crystal, method, remark, electron injection barrier [eV]
HfGe/InP(001), ML-r2SCAN with HSE06 band edges, this method failed a lab check, 0.33
Pd₃Pb/CdS(0001), ML-r2SCAN with HSE06 band edges, this method failed a lab check, 0.39
Ti3SiC2 on diamond(111), ML-r2SCAN with HSE06 band edges, this method failed a lab check, 4.44
RhGa/AlGaN₂(101̄0), ML-r2SCAN with HSE06 band edges, this method failed a lab check, 1.97